Estimates only: a machine-learned model predicted what each named method would give, and no value below is a calculation or measurement. Some random noise has been added.

The estimated hybrid DFT (HSE06) functional places the trapping energy (energy released when the neutral cluster binds one more neutral interstitial) for one Cr atom in an interstitial position trapped by a monovacancy with two Be substituted in its first shell in diamond cubic Si (Fd-3m) at 2.2 eV.
Within the estimated DFT (r2SCAN) approximation, the interfacial work of separation for Zn(0001)/Al-terminated Ti2AlC(0001) with 0.44 ML of Cl between film and substrate (remark: not checked against measurements) takes the value about 0.1 J/m².
Applied to the Au(111)/KCl(001) interface with 13.7 B atoms per square nanometre (remark: this method failed a lab check: a work of adhesion's change between two substrates), estimated r2SCAN+rVV10 gives the relaxed separation energy per unit area as about 0.3 J/m².
The entry for Cu(001) on CoSi(110) with H at 0.44 monolayer coverage trapped beneath the film (remark: not checked against measurements) records the estimated DFT (r2SCAN) relaxed separation work (lower of the values for leaving the impurity on the film or on the substrate) as 2.0 J/m².
The estimated DFT (r2SCAN) number for the relaxed adhesion energy (work per area to split the interface, minimized over which surface keeps the impurity) of the interface between Pt(001) and Y2Si2O7(110) containing F at 7.6 atoms per nm² (remark: not checked against measurements) is 0.8 J/m².
The predicted minimum segregation energy (interface minus semiconductor interior, at the most favourable site) for the Mo interstitial sitting between the LaSi2 film and the SiGe(001) surface (remark: an idealized interface), using estimated DFT (r2SCAN), is -1.5 eV.
The estimated DFT (r2SCAN) result for the minimum segregation energy (interface minus semiconductor interior, at the most favourable site) of one F atom in an interstitial position in the interfacial region of RhSi/Si(110) (remark: an idealized interface) is -1.6 eV.
The pair binding energy (neutral pair from neutral constituents, isolated defects minus complex) obtained with estimated hybrid DFT (HSE06) for Al_Si-Sb_Si in silicon-I is 1.7 eV.
If you need the complex binding energy (neutral defects, energy cost of separating the pair) for Hf at the Ga position neighboring a Pd interstitial in GaAs, estimated hybrid DFT (HSE06) gives 1.0 eV.
With estimated hybrid DFT (HSE06), the association energy (positive = bound) for neutral defects for the La-Cu pair (LaGe–CuSi) in zinc-blende SiGe (#216, an ordered alloy) is 2.3 eV.
Method: estimated hybrid DFT (HSE06); property: pair binding energy (positive = bound) for neutral defects; structure: a N_i-Ni_i pair in silicon-I; value: 1.63 eV.
Property: binding energy Eb (neutral pair from neutral constituents, energy cost of separating the pair); system: a Ba_Al-O_i pair in wurtzite aluminum nitride (P6_3mc); estimated hybrid DFT (HSE06) value: 1.5 eV.
The value we adopt for the estimated hybrid DFT (HSE06) binding energy (positive if they attract) (between neutral defects) of a manganese atom occupying an indium lattice site adjacent to a gallium-site vacancy in InGaZnO4 (P2/m, monoclinic, ordered alloy phase) is 1.8 eV.
Estimated DFT (r2SCAN) predicts the interface segregation energy (referenced to the dopant inside the semiconductor, negative if the best interface site attracts it) for interstitial Ta at the plane of contact between Hf5Si3 and Si(111) (remark: an idealized interface) to be -2.7 eV.
We report the estimated DFT (r2SCAN) relaxed work of adhesion for a layer of Au(111) on a substrate of LiTaO3(10-10) with P at a dose of 9.9e14 cm^-2 sandwiched between them (remark: not checked against measurements) as 0.3 J/m².
Estimated hybrid DFT (HSE06) | the Si-Cr pair (Si_Ge–Cr_Ge) in α-germanium | binding energy (positive if they attract) (between neutral defects) | about 0.4 eV
With the estimated hybrid DFT (HSE06) functional, the pair binding energy for neutral defects (> 0 is attractive) for the Cl–S complex (Cl<sub>i</sub>–S<sub>Si</sub>) in diamond cubic Si (No. 227) works out to 1.93 eV.
